{"compound": "magnesium gold aluminum germanide MgAu4Al2Ge", "space_group": "R-3m", "method": "ML-r2SCAN", "interband contribution to ε_2 at 5 eV": 3.55}
{"compound": "SrGeAs2O8", "space_group": "C2/c", "method": "ML-r2SCAN", "reflectance in the transparent region below the gap": 0.076}